Estimates for ideal, clean interfaces

Crystal; Method; Remark; W_sep [J/m²]
Fm-3m Cu(110) on P213 FeSi(110); ML-r2SCAN+rVV10; this method failed a lab check: work of separation; 3.52